δ-NbN(100)/cubic TiC(100) interface, coincidence cell 2
functional: ML-r²SCAN+rVV10
contact potential difference Φ(NbN) − Φ(TiC): -1.43 eV

C49 ZrSi₂(010)/orthorhombic PtSi(101) interface
functional: ML-r²SCAN+rVV10
contact potential difference Φ(ZrSi₂) − Φ(PtSi): -1.19 eV

orthorhombic AuSn₄(010)/tetragonal Hf₂Ge(211) interface
functional: ML-r²SCAN+rVV10
contact potential difference Φ(AuSn₄) − Φ(Hf₂Ge): 0.15 eV

hexagonal SrAg₅(112̄1)/1T'-MoTe₂(001) interface
functional: ML-r²SCAN+rVV10
contact potential difference Φ(SrAg₅) − Φ(MoTe₂): -1.35 eV

α2-Ti₃Al(0001)/C15 ZrW₂(110) interface
functional: ML-r²SCAN+rVV10
contact potential difference Φ(Ti₃Al) − Φ(ZrW₂): 0.21 eV

CsCl-type HoHg(110)/hexagonal Mg(101̄0) interface
functional: ML-r²SCAN+rVV10
contact potential difference Φ(HoHg) − Φ(Mg): 0.13 eV

trigonal Sc₂C(101̄0)/cubic ScAl₃(100) interface
functional: ML-r²SCAN+rVV10
contact potential difference Φ(Sc₂C) − Φ(ScAl₃): -1.23 eV

tetragonal Sn(110)/cubic CoSi₂(111) interface
functional: ML-r²SCAN+rVV10
contact potential difference Φ(Sn) − Φ(CoSi₂): -0.73 eV

Im-3m Ir3Ge7(110) on Im-3m Nb(110)
functional: ML-r²SCAN+rVV10
contact potential difference Φ(Ir₃Ge₇) − Φ(Nb): 0.06 eV

tetragonal Ni₂B(110)/trigonal Sb₂Te(0001) interface
functional: ML-r²SCAN+rVV10
contact potential difference Φ(Ni₂B) − Φ(Sb₂Te): 0.47 eV

Pm-3m TiTc(111) on P4/mmm TiAl(101)
functional: ML-r²SCAN+rVV10
contact potential difference Φ(TiTc) − Φ(TiAl): -0.13 eV

CsCl-type NdCd(110)/rhombohedral NiS(101̄1) interface
functional: ML-r²SCAN+rVV10
contact potential difference Φ(NdCd) − Φ(NiS): -1.89 eV